About these data: all values are estimated by a machine-learned model of the named method and are neither calculated nor measured. Some random noise has been added.

This section concerns the Co_Hf–H_O center in ferroelectric orthorhombic hafnia, whose binding energy of the complex for neutral pair from neutral constituents (> 0 is attractive) in surrogate HSE06 hybrid DFT is about 1.3 eV.
The predicted interfacial segregation energy for PtGe on Si(100) with sulfur at an interstitial site at the interface (remark: an idealized interface), using surrogate r2SCAN meta-GGA, is about -3.55 eV.
Evaluating the complex binding energy (neutral pair from neutral constituents, positive = bound) for the molybdenum–sodium complex (Mo_Ca–Na_i) in fluorite calcium fluoride with surrogate HSE06 hybrid DFT gives 0.4 eV.
The E$_{b}$ (> 0 is attractive) for neutral defects for Re on Ge's site next to interstitial Pd in diamond-cubic Ge (Fd-3m), according to surrogate HSE06 hybrid DFT, is 1.11 eV.
Using surrogate HSE06 hybrid DFT, we find that the total vacancy-dopant binding energy for the In3TeV complex in Ge (remark: all defects neutral) is 5.4 eV.
Modelling W(110) deposited over carbon at 2.3 atoms per nm² on ZrC(001) (rock salt type) (remark: this method has passed no lab check, and failed one on pairs that react) with surrogate r²SCAN+rVV10, one finds that the work of separation is 4.08 J/m^2.
Surrogate r²SCAN+rVV10 puts the relaxed work of adhesion for the Pt(001)/PtCoO$_{2}$(11$\bar{2}$0) (delafossite type) interface with aluminum at 9.2 atoms per nm² (remark: this method has passed no lab check, and failed one on pairs that react) at 3.9 J/m^2.
In the case of RuAl(110) on MoB(112) (α-MoB type) with chromium at a dose of 2.6e14 cm^-2 where the two meet (remark: not checked against measurements), the relaxed separation energy per unit area from surrogate r2SCAN meta-GGA is 3.51 J/m^2.
In the case of Sr_{Ge}-Vac_{Ge} in α-germanium, the binding energy of the complex (neutral defects, energy released on pairing) from surrogate HSE06 hybrid DFT is 2.8 eV.
Surrogate HSE06 hybrid DFT predicts the complex binding energy (positive means attraction) for neutral defects for the Mg_Al–Ag_i center in alpha-Al2O3 to be about 6.7 eV.
